Estimates for ideal, clean interfaces

According to estimated r2SCAN+rVV10, Pt(111) covered by LaPd3(111) has a work of separation of 3.43 J/m².

At the estimated r2SCAN+rVV10 level, I4/m Nb5Te4(110) on Fm-3m Co(110) shows a work of separation of 1.97 J/m².

At the estimated r2SCAN+rVV10 level, the interface between Pb(111) and B-type pentoxide-type Ta2O5(111) (remark: this method failed a lab check: a work of adhesion's change between two substrates) shows a work of separation of 0.41 J/m².

At the estimated r2SCAN+rVV10 level, Pm-3m YPd3(100) on Im-3m Li(111) shows a work of separation of 2.81 J/m².